Values estimated by a neural network (not first-principles results):

When rhombohedral CGe in R-3m, no. 166 (at 300 kelvin) is calculated with ML-r2SCAN meta-GGA, the four-phonon share of heat-carrying phonon scattering in per cent is 2.97.